# Predictions of a model fitted to DFT for possibly hypothetical materials (not calculations)

Compound, Functional, Result
tetragonal BiOI (001)/cubic GaP (110) interface, ML-r2SCAN+rVV10 with HSE06 band edges, valence offset (film less substrate) -1.37 eV
YCu5 on InP(001), ML-r2SCAN meta-GGA, interface energy -0.13 J/m²